Task: estimate the ML-r2SCAN result for ordered Hf₀.₅Ti₀.₅Zn (Fm3̄m, no. 225).
Answer: VLT (10 nm film) 22 %